ML-r2SCAN+rVV10 gives MnSb2S4 in C2/m a hole effective mass mp* of 1.42 m_e.
ML-r2SCAN meta-GGA gives Sr3LuNbO7 in Fmm2 a hole effective mass mp* of 1.95 m_e.
ML-r2SCAN+rVV10 predicts that In6AlAs7 in Cm has a hole effective mass mp* of 0.45 m_e.
ML-r2SCAN+U predicts that CsCoVF6 in P-1 has a hole effective mass mp* of 21.0 m_e.
ML-r2SCAN+rVV10 gives Cd(TmH3)2B6O10Tm2H6 in Fdd2 a hole effective mass mp* of 3.23 m_e.
ML-r2SCAN meta-GGA gives ordered K0.5Rb0.5S3 in P21/c a hole effective mass mp* of 4.0 m_e.
ML-r2SCAN+U predicts that Cs3LiU2Se2Cl10 in Pnnm has a hole effective mass mp* of 7.8 m_e.
ML-r2SCAN+U predicts that SeFe12O19 in P63/mmc has a hole effective mass mp* of 5.5 m_e.